Machine-learning estimates, not calculations

3C-SiC, nitrogen replacing a carbon atom paired with zinc in place of one silicon atom by ML-HSE06 => pair binding energy (N_C(+1) + Zn_Si(-2) → N_C–Zn_Si(-1)) 1.83 eV
wurtzite ZnO, Lu on Zn's site next to Ti on Zn's site by estimated HSE06 (remark: shallow levels aren't counted) => thermodynamic +3/+2 level above the valence band 1.85 eV
monoclinic HfO2, Ag on Hf's site next to Zr on Hf's site by ML-estimated HSE06 (remark: shallow levels aren't counted) => 0/-1 charge-state transition energy above the VBM 0.89 eV
Si, Na(Si) diffusing via V(Si) with charge +1, diamond-cubic by ML-estimated HSE06 => hopping barrier for long-range diffusion 1.91 eV
theta-Al2O3, complex of a Ga atom occupying an Al site and a Zr atom occupying an Al site by surrogate HSE06 (remark: shallow levels aren't counted) => ε(0/-1) above the valence band maximum 5.65 eV
CdTe in F-43m, Cr atom at an interstitial site in the +1 charge state, zinc-blende by estimated r2SCAN => hopping barrier for long-range diffusion 0.48 eV
wurtzite GaN in P63mc, complex of substitutional Si on the N sublattice and a Li_i interstitial by estimated HSE06 => equilibrium binding energy at the valence band's top -0.61 eV
HfZrO4 in Pc, Ba-on-Hf substitution with the Fe_Zr substitutional defect as its nearest neighbour, an ordered alloy by estimated HSE06 => energy lowering upon pairing, Ba_Hf(0) + Fe_Zr(+1) → Ba_Hf–Fe_Zr(+1) 0.9 eV